Crystal & Space group & Theory & Hole effective mass [mₑ] \\
\hline
Rb2NaIrO6 & Fm-3m, cubic & ML-r2SCAN meta-GGA & 5.0 \\
NaPrSnS3 & P3m1, trigonal & ML-r²SCAN+rVV10 & 0.82 \\